# Output of a DFT surrogate for possibly hypothetical materials

ML-r2SCAN+rVV10 run on Ga(010) on In2O3(0001) (corundum structure) (remark: this method failed a lab check) finished: work of separation = 1.38 J/m²
ML-r2SCAN+rVV10 run on NiAl(110)/PtSi(210) interface (remark: this method failed a lab check) finished: work of separation = 2.55 J/m²
ML-r2SCAN+rVV10 run on Rh(001)/W5Si3(101) interface (remark: this method failed a lab check) finished: work of separation = 5.34 J/m²
ML-r2SCAN+rVV10 run on Cr(110)/Si-terminated RuSi(111) interface (remark: this method failed a lab check) finished: work of separation = 3.82 J/m²
ML-r2SCAN+rVV10 run on Rh(001)/MgAl2O4(001) interface (remark: this method failed a lab check) finished: work of separation = 1.14 J/m²
ML-r2SCAN+rVV10 run on Pt(001) on TiAl-ended Ti3AlC(001) (antiperovskite structure) (remark: this method failed a lab check) finished: work of separation = 5.29 J/m²
ML-r2SCAN+rVV10 run on AgMg(110) on Co-ended CoSi(111) (FeSi structure) (remark: this method failed a lab check) finished: work of separation = 2.38 J/m²
ML-r2SCAN+rVV10 run on Li(110)/LaScO3(100) interface (remark: this method failed a lab check) finished: work of separation = 1.22 J/m²